crystal  space group  theory  mean electron mass [electron masses]
TeCSO3F2  P21/c  ML-r2SCAN+rVV10  3
orthorhombic NaGe3P3  Pmc21  ML-r2SCAN+rVV10  0.4
triclinic Sr2CaAsCl3  P1  ML-r2SCAN+rVV10  0.6
trigonal InGa3W2N8  P3  ML-r²SCAN  0.9
FrEr2Cu3S5  Cmcm  ML-r²SCAN  0.7
rhombohedral Ca2ZrSnO6  R3  ML-r²SCAN  0.6
trigonal CsTlRe2O8  P-3m1  ML-r2SCAN+rVV10  3
triclinic C3H4RbSb3OS3  P-1  ML-r2SCAN+rVV10  0.8
K5TlBr6  C2/m  ML-r2SCAN+rVV10  0.9
TlMnGeBr6  I-4  ML-r2SCAN+U+rVV10  2.6
rhombohedral Na8OBr3Cl3  R-3m  ML-r²SCAN  0.4
triclinic Ca2MoN3  P-1  ML-r²SCAN  1.1